amorphous Al45Er34Sr21 oxynitride with 20% N by ML-r2SCAN with HSE06's shift (remark: a learned potential made the glass; this method failed a lab check) => predicted Tauc gap energy E_T 4.04 eV
Zn7Hg7Se10S4 (P3, no. 143) by ML-r2SCAN meta-GGA => elastic shear modulus 20.0 GPa
cubic ScS(100) contact on chalcopyrite CuAlTe2(110) by ML-r2SCAN+rVV10 with HSE06 band edges (remark: this method failed a lab check) => n-SBH 1.28 eV
PdSbCl5 (C2/c) by ML-r2SCAN meta-GGA => hole eff. mass 1.97 m_0
InCrSe3 (Cmc2_1, no. 36) by ML-DD-r2SCANH with spin-orbit coupling => predicted energy gap 1.31 eV
Li5TcN4 (Pmmn, no. 59), at T = 300 K by ML-r2SCAN meta-GGA => isotopically pure lattice thermal conductivity 7.8 W/m-K
In0.25Al0.6875Ga0.0625P/Al0.6875In0.3125P heterostructure, coherently strained to (110)-oriented GaAs by ML-HSE06+SOC (remark: this method failed a lab check) => E_c(In0.3125Al0.6875P) - E_c(In0.25Al0.6875Ga0.0625P) 0.01 eV
Ag(100)/PtS2 monolayer by ML-r2SCAN+rVV10 with HSE06 band edges (remark: this method failed a lab check) => n-SBH 0.82 eV
Ca(001) coating on ZnGa2O4(001) by ML-r2SCAN+rVV10 with HSE06 band edges => n-SBH -0.07 eV
Y4CBiSb (110) surface (Cmcm, no. 63) by ML-r2SCAN+rVV10 => vacuum work function 2.86 eV
Cr2SnSe5 (Pnna) by ML-r2SCAN+rVV10 => effective mass of electrons 0.73 m_0
melt-quenched amorphous Si0.66Pb0.25Zn0.09O1.66 by ML-r2SCAN with HSE06's shift (remark: a learned potential made the glass; this method failed a lab check) => predicted Tauc gap energy E_T 4.55 eV